Estimated by a model fitted to DFT

wurtzite BeO (P63mc), N on O's site next to interstitial H by ML-predicted hybrid DFT (HSE06) => complex binding energy for p-type limit, EF = Ev (positive if bound) -1.19 eV
monoclinic gallium sesquioxide, hafnium–lanthanum defect pair (Hf_Ga–La_Ga) by estimated hybrid DFT (HSE06) => complex binding energy for Hf_Ga^+ + La_Ga^+ → (Hf_Ga-La_Ga)^2+ (positive if bound) -0.13 eV
4H-SiC (P63mc), Li on C's site next to interstitial H by estimated hybrid DFT (HSE06) => complex binding energy for Li_C^0 + H_i^+ → (Li_C-H_i)^+ (positive if bound) 1.98 eV
beta-trisilicon tetranitride, lanthanum–oxygen defect pair (La_Si–O_i) by estimated hybrid DFT (HSE06) => complex binding energy for neutral pair from neutral constituents (positive if bound) 1.34 eV
AlAs (aluminium arsenide), migration of the tungsten interstitial, 1+ charge state by ML-DFT (r2SCAN) => migration barrier 1.64 eV
bixbyite In2O3 (Ia-3), P on In's site next to a vacancy of In by ML-hybrid DFT (HSE06) => complex binding energy for P_In^2+ + v_In^0 → (P_In-v_In)^2+ (positive if bound) 1.38 eV
C (carbon) (Fd-3m), vacancy–chromium defect pair (v_C–Cr_i) by ML-estimated hybrid DFT (HSE06) => complex binding energy for v_C^- + Cr_i^0 → (v_C-Cr_i)^- (positive if bound) 8.33 eV
monoclinic zirconium(IV) oxide, sulfur–hydrogen defect pair (S_O–H_i) by estimated hybrid DFT (HSE06) => complex binding energy for S_O^2+ + H_i^+ → (S_O-H_i)^3+ (positive if bound) 0 eV
θ-aluminum(III) oxide, zirconium–beryllium defect pair (Zr_Al–Be_i) by estimated hybrid DFT (HSE06) => complex binding energy for Zr_Al^+ + Be_i^0 → (Zr_Al-Be_i)^+ (positive if bound) 1.09 eV
low quartz (silicon(IV) oxide), defect pair of hafnium on the silicon site and interstitial vanadium by ML-estimated hybrid DFT (HSE06) => complex binding energy for n-type limit, EF = Ec (positive if bound) 1.02 eV
ZrSiO4 (I41/amd), Cd migration by the interstitial mechanism, zircon-type, charge +2 by surrogate DFT (r2SCAN) => migration barrier 0.13 eV
polar orthorhombic hafnium(IV) oxide, migration of the titanium interstitial, 3+ charge state by ML-predicted DFT (r2SCAN) => migration barrier 2.84 eV
tetragonal strontium titanium trioxide (I4/mcm), boron–sodium defect pair (B_Ti–Na_Ti) by estimated hybrid DFT (HSE06) => complex binding energy for B_Ti^- + Na_Ti^- → (B_Ti-Na_Ti)^2- (positive if bound) 0.73 eV
MgO (magnesium monoxide), defect pair of interstitial hydrogen and interstitial vanadium by ML-estimated hybrid DFT (HSE06) => complex binding energy for H_i^- + vanadium_i^0 → (H_i-vanadium_i)^- (positive if bound) 0.7 eV
AlN (aluminium nitride), lithium–manganese defect pair (Li_Al–Mn_Al) by ML-hybrid DFT (HSE06) (remark: shallow levels aren't counted) => trap level Et − Ev (2−/−) 2.42 eV
HfZrO4 (hafnium zirconate) (Pc), calcium–cadmium defect pair (Ca_Hf–Cd_Zr), an ordered alloy by surrogate hybrid DFT (HSE06) (remark: shallow levels aren't counted) => trap level Et − Ev (2−/−) 1.29 eV
Si (elemental silicon), migration of the strontium interstitial, 2+ charge state by ML-estimated DFT (r2SCAN) => migration barrier 1.54 eV
Cu2O (Pn-3m), Ga on O's site next to Lu on Cu's site by surrogate hybrid DFT (HSE06) => complex binding energy for p-type limit, EF = Ev (positive if bound) -0.61 eV
GaAs (gallium monoarsenide), chromium–potassium defect pair (Cr_i–K_i) by surrogate hybrid DFT (HSE06) (remark: shallow levels aren't counted) => trap level Et − Ev (+/2+) 0.63 eV
α-tin(II) oxide, fluorine–tantalum defect pair (F_O–Ta_Sn) by surrogate hybrid DFT (HSE06) => complex binding energy for p-type limit, EF = Ev (positive if bound) -0.3 eV
ZnO (zinc monoxide), magnesium–carbon defect pair (Mg_Zn–C_i) by estimated hybrid DFT (HSE06) => complex binding energy for Mg_Zn^0 + C_i^+ → (Mg_Zn-C_i)^+ (positive if bound) 0.08 eV
zinc-blende SiGe (F-43m), tin–carbon defect pair (Sn_Ge–C_i), an ordered alloy by ML-estimated hybrid DFT (HSE06) => complex binding energy for p-type limit, EF = Ev (positive if bound) 0.28 eV
zinc-blende boron monoarsenide, migration of the manganese interstitial, 1+ charge state by estimated DFT (r2SCAN) => migration barrier 1.94 eV
rutile tin(IV) oxide, bromine–vacancy defect pair (Br_O–v_Sn) by ML-estimated hybrid DFT (HSE06) => complex binding energy for neutral pair from neutral constituents (positive if bound) 4.42 eV
c-boron nitride, beryllium–phosphorus defect pair (Be_B–P_B) by ML-predicted hybrid DFT (HSE06) => complex binding energy for neutral pair from neutral constituents (positive if bound) 5.15 eV
CdTe (F-43m), Pd migration by the interstitial mechanism, zinc-blende, charge +2 by ML-predicted hybrid DFT (HSE06) => migration barrier 0.71 eV
GaN (P63mc), Fe migration by the interstitial mechanism, wurtzite, charge +3 by ML-estimated hybrid DFT (HSE06) => migration barrier 1.59 eV
rhombohedral lanthanum aluminium oxide (R-3c), defect pair of carbon on the lanthanum site and interstitial vanadium by ML-predicted hybrid DFT (HSE06) => complex binding energy for C_La^+ + vanadium_i^+ → (C_La-vanadium_i)^2+ (positive if bound) 2.55 eV
InGaZnO4 (P2/m), Ba on Ga's site next to a vacancy of In, an ordered alloy by estimated hybrid DFT (HSE06) (remark: shallow levels aren't counted) => trap depth Ec − Et (3−/2−) 0.98 eV
Ge (germanium), tellurium–lithium defect pair (Te_Ge–Li_i) by ML-estimated hybrid DFT (HSE06) => complex binding energy for EF = Ev + Eg/2 (positive if bound) -0.56 eV
2H-moly disulfide, tungsten–zirconium defect pair (W_Mo–Zr_Mo) by ML-hybrid DFT (HSE06) => complex binding energy for p-type limit, EF = Ev (positive if bound) -0.13 eV
2H-WS2 (P63/mmc), Se on S's site next to Se on S's site by estimated hybrid DFT (HSE06) => complex binding energy for Se_S^0 + Se_S^0 → (Se_S-Se_S)^0 (positive if bound) -0.1 eV